Machine-learning estimates, not calculations

When sodium peroxide (10-10) on cesium azide (112) is calculated with ML-r2SCAN+rVV10, the work of separation is 0.91 J/m².
We ran ML-r2SCAN+rVV10 on Nb2B3(010) on magnesium(10-11) and found that its work of separation is 2.72 J/m².
We ran ML-r2SCAN+rVV10 on Fd-3m YIr2(111) on Pn-3m Cu2O(111) (remark: this method failed a lab check: work of separation) and found that its work of separation is 3.19 J/m².
When Zr5Te4(100) on NbIr3(110) is calculated with ML-r2SCAN+rVV10, the work of separation is 3.24 J/m².
When thallium chloride (100) on lithium oxide (111) is calculated with ML-r2SCAN+rVV10, the work of separation is 0.21 J/m².
We ran ML-r2SCAN+rVV10 on FeAl6(001) on yttrium orthovanadate (100) (remark: this method failed a lab check: work of separation) and found that its work of separation is 1.3 J/m².
We ran ML-r2SCAN+rVV10 on tantalum diantimonide (20-1) on calcium cyanamide (01-12) (remark: this method failed a lab check: work of separation) and found that its work of separation is 0.35 J/m².
When Nb2Se(001) on nickel germanide (001) is calculated with ML-r2SCAN+rVV10, the work of separation is 1.32 J/m².